# Surrogate-model predictions for known or invented materials

Formula & Space group & System & Theory & Median phonon lifetime (heat-carrying modes) [ps] \\
\hline
FeTi$_2$TaO$_8$ & No. 25 & at 300 K & ML-r2SCAN+U & 3.7 \\
Pb5Cr3O12Cl & P63 & at 300 K & ML-r2SCAN+U & 8 \\
YAg2ScS4 & P2/m & at 300 K & ML-DFT-r2SCAN & 0.9 \\
GdHfNbO$_6$ & No. 163 & at 300 K & ML-DFT-r2SCAN & 10 \\
CuSi2(PO4)2 & P-1 & at 300 K & ML-r2SCAN+U & 7 \\
CaPtGa2O5 & P21/m & at 300 K & ML-DFT-r2SCAN & 13 \\
YWN$_3$ & No. 40 & at 300 K & ML-DFT-r2SCAN & 13 \\
SrMgSi$_2$S$_6$ & No. 140 & at 300 K & ML-r2SCAN+rVV10 & 7 \\
MgZnHgTeS$_2$ & No. 18 & at 300 K & ML-r2SCAN+rVV10 & 12 \\
Ga(SeO$_4$)F & No. 15 & at 300 K & ML-DFT-r2SCAN & 6 \\
Pr3WO6Cl3 & P63/m & at 300 K & ML-DFT-r2SCAN & 11 \\
La$_3$UO$_6$Cl$_3$ & No. 176 & at 300 K & ML-DFT-r2SCAN & 6 \\
CuBAs & No. 5 & at 300 K & ML-DFT-r2SCAN & 19 \\
AcCoSeO$_6$ & No. 149 & at 300 K & ML-r2SCAN+U & 11 \\
CaB2(V2O7)2 & P-1 & at 300 K & ML-DFT-r2SCAN & 2.9 \\
Ba$_3$FeIrCl$_6$ & No. 167 & at 300 K & ML-DFT-r2SCAN & 10 \\
Rb$_2$BaCeMg$_2$B$_4$S$_{12}$ & No. 9 & at 300 K & ML-r2SCAN+rVV10 & 7 \\
LuCaF$_5$ & No. 15 & at 300 K & ML-DFT-r2SCAN & 3.2 \\
Li2Si2S5 & Cmcm & at 300 K & ML-DFT-r2SCAN & 12 \\
calcium pentafluoroaluminate & No. 14 & at 300 K & ML-DFT-r2SCAN & 2.1 \\
NaAgTeSO & No. 107 & at 300 K & ML-DFT-r2SCAN & 2.3 \\
ordered Hg$_{0.75}$Mg$_{0.25}$S & No. 215 & at 300 K & ML-r2SCAN+rVV10 & 2.7 \\
WMoSe$_3$S & No. 31 & at 300 K & ML-r2SCAN+rVV10 & 47 \\
MgSbAsO$_6$ & No. 149 & at 300 K & ML-DFT-r2SCAN & 10 \\
Ag$_2$MgGeTe$_4$ & No. 121 & at 300 K & ML-r2SCAN+rVV10 & 10 \\
LaGa$_3$(BO$_3$)$_4$ & No. 155 & at 300 K & ML-DFT-r2SCAN & 5 \\
Ho3Co3B8Rh2O24 & P-1 & at 300 K & ML-DFT-r2SCAN & 11 \\
magnesium tantalate & No. 14 & at 300 K & ML-DFT-r2SCAN & 11 \\
Cs$_2$PbBr$_6$ & No. 225 & at 300 K & ML-r2SCAN+rVV10 & 5 \\
La4ReO6 & R-3c & at 300 K & ML-DFT-r2SCAN & 13 \\
Na$_2$Ge(IO$_3$)$_6$ & No. 148 & at 300 K & ML-DFT-r2SCAN & 8 \\
SnGeSe2 & Pm & at 300 K & ML-r2SCAN+rVV10 & 7 \\